# Values estimated by a neural network for known or invented materials (not simulated directly)

Q: What does ML-r2SCAN+D4 give for TaTiTe6 (space group Pm)?
A: The shear modulus μ is 19.3 GPa.

Q: What does ML-DFT-r2SCAN give for the (010) face of SnC2H6F2 (space group P21/c) (from the bulk band edges)?
A: The valence band maximum below the vacuum level is 6.36 eV.